{"formula": "Ca2N contact to InGaAs2(001)", "xc": "ML-r2SCAN", "interfacial energy [J/m^2]": -0.95}
{"formula": "YGa2 on CdS(0001)", "xc": "ML-r2SCAN", "interfacial energy [J/m^2]": -0.98}
{"formula": "Ni3Sn4 contact to CdS(10-10)", "xc": "ML-r2SCAN", "interfacial energy [J/m^2]": 0.81}
{"formula": "Ta2C contact to CdS(0001)", "xc": "ML-r2SCAN", "interfacial energy [J/m^2]": 0.14}
{"formula": "OsB2 contact to SiGe(110)", "xc": "ML-r2SCAN", "interfacial energy [J/m^2]": 1.29}
{"formula": "La5Si3 contact to ZnSe(001)", "xc": "ML-r2SCAN", "interfacial energy [J/m^2]": -1.97}
{"formula": "Ta2Si on Cd2SeTe(110)", "xc": "ML-r2SCAN", "interfacial energy [J/m^2]": 1.38}
{"formula": "Gd3Si5 contact to H-terminated diamond(001)", "xc": "ML-r2SCAN", "interfacial energy [J/m^2]": 1.52}
{"formula": "SrVO3 on SiGe(001)", "xc": "ML-r2SCAN", "interfacial energy [J/m^2]": -1.22}
{"formula": "ZrGa2 contact to GaAs(110)", "xc": "ML-r2SCAN", "interfacial energy [J/m^2]": 0.85}
{"formula": "NiSi contact to CdZnTe2(110)", "xc": "ML-r2SCAN", "interfacial energy [J/m^2]": 1.33}
{"formula": "Gd3Si5 contact to O-terminated diamond(110)", "xc": "ML-r2SCAN", "interfacial energy [J/m^2]": -3.10}
{"formula": "Hf2Pd on GaAs(110)", "xc": "ML-r2SCAN", "interfacial energy [J/m^2]": 0.32}
{"formula": "HfRh contact to BP(110)", "xc": "ML-r2SCAN", "interfacial energy [J/m^2]": 0.86}
{"formula": "Nb2Se3 contact to GaN(000-1)", "xc": "ML-r2SCAN", "interfacial energy [J/m^2]": 1.48}
{"formula": "PdCoO2 on CdS(10-10)", "xc": "ML-r2SCAN", "interfacial energy [J/m^2]": -0.86}
{"formula": "SrGe on InGaAs2(001)", "xc": "ML-r2SCAN", "interfacial energy [J/m^2]": -0.51}
{"formula": "TiIr3 on SiGe(001)", "xc": "ML-r2SCAN", "interfacial energy [J/m^2]": 0.20}
{"formula": "VRh3 contact to 3C-SiC(001)", "xc": "ML-r2SCAN", "interfacial energy [J/m^2]": 1.38}
{"formula": "Pt2Ga3 contact to AlGaN2(000-1)", "xc": "ML-r2SCAN", "interfacial energy [J/m^2]": 1.79}
{"formula": "VNi3 contact to ZnS(001)", "xc": "ML-r2SCAN", "interfacial energy [J/m^2]": 1.22}
{"formula": "TaB on β-Ga2O3(100)", "xc": "ML-r2SCAN", "interfacial energy [J/m^2]": 1.25}
{"formula": "GdB6 contact to Si(111), with Pt segregation", "xc": "ML-r2SCAN", "interfacial energy [J/m^2]": 0.45}
{"formula": "Fe3Si contact to InAlAs2(110)", "xc": "ML-r2SCAN", "interfacial energy [J/m^2]": 2.10}
{"formula": "YIr on Si(110)", "xc": "ML-r2SCAN", "interfacial energy [J/m^2]": -0.10}
{"formula": "ZrNi2Ga on α-Ga2O3(0001)", "xc": "ML-r2SCAN", "interfacial energy [J/m^2]": -1.09}
{"formula": "HfIr3 on ZnS(001)", "xc": "ML-r2SCAN", "interfacial energy [J/m^2]": 0.77}
{"formula": "Ti3Sb contact to diamond(110)", "xc": "ML-r2SCAN", "interfacial energy [J/m^2]": 2.53}
{"formula": "NbN contact to ZnO(0001)", "xc": "ML-r2SCAN", "interfacial energy [J/m^2]": -1.77}
{"formula": "HfN contact to AlSb(001)", "xc": "ML-r2SCAN", "interfacial energy [J/m^2]": 0.90}
{"formula": "TaNi2 contact to SiGe(001)", "xc": "ML-r2SCAN", "interfacial energy [J/m^2]": 0.41}
{"formula": "LaRu2 contact to H-terminated diamond(110)", "xc": "ML-r2SCAN", "interfacial energy [J/m^2]": 0.01}